| Formula | Symmetry | Case | Theory | Remark | Result |
|---|---|---|---|---|---|
| Mg3Si | Cmcm | (221) surface | ML-DFT-PBEsol | - | specific surface energy 0.73 J m-2 |
| Rh₇MgSi₁₆ | #225 | - | ML-DFT-r2SCAN | - | bulk modulus B0 168 GPa |
| Mg4ZrAg | P4/mmm | (101) surface | ML-DFT-r2SCAN | - | work function φ 3.62 eV |
| I4/mmm SnF₄ (001) with a F-43m ZnTe (100) overlayer | - | - | ML-r2SCAN+rVV10 with HSE06 band edges | - | barrier height for holes going from ZnTe to SnF₄ 5.49 eV |
| Ti₂V₂Cr₂IrRh | #129 | - | ML-DFT-r2SCAN | - | bulk modulus B0 188 GPa |
| a-GeMgSrON (23.8 at.% Ge, 10.5 at.% Mg, 4.7 at.% Sr, 57.3 at.% O and 3.7 at.% N) | - | - | ML-DFT-r2SCAN | a learned potential made the glass | formation energy -2.33 eV atom⁻¹ |
| LiHf₃N₄ | #139 | (001) surface plane | ML-r2SCAN+rVV10 | - | specific surface energy 1.74 J m-2 |
| InGaP₂ (001) contacted by Zr₂Ni | - | - | ML-r2SCAN with HSE06 band edges | this method failed a lab check | Schottky barrier to the conduction band 0.71 eV |
| Pnma SrH₂ (001) with a F-43m BP (110) overlayer | - | - | ML-r2SCAN+rVV10 with HSE06 band edges | - | barrier height for holes going from BP to SrH₂ 1.61 eV |
| Fd-3m Si(100) on Pnnm OsAs2(001) | - | - | ML-r2SCAN+rVV10 with HSE06 band edges | - | barrier height for holes going from Si to OsAs₂ 0.13 eV |
| SrMn(SeO4)2 | R-3 | - | ML-r2SCAN+U | - | effective mass (holes) 6.1 m0 |
| Zn2WMoN4 | Pm | - | ML-DFT-r2SCAN | - | formation energy per atom -0.41 eV atom⁻¹ |
| Al (001) on Nb₂O₅ (100) (B-type pentoxide type) | - | - | ML-r2SCAN+rVV10 | this method failed a lab check | work of separation (WoS) 1.38 J m-2 |
| CaLaCeSi3 | C2221 | (021) surface | ML-DFT-r2SCAN | - | work function φ 2.75 eV |
| amorphous tantalum titanium germanium silicon oxide (Ta₀.₃₈Ti₀.₂₉Ge₀.₂Si₀.₁₃O₂.₁₉) | - | - | ML-r2SCAN with HSE06's shift | a learned potential made the glass; this method failed a lab check | estimated Tauc band gap 4.49 eV |
| YScGe₂O₇ | #227 | 300 K | ML-DFT-r2SCAN | - | κL (isotopically pure) 5.5 W/mK |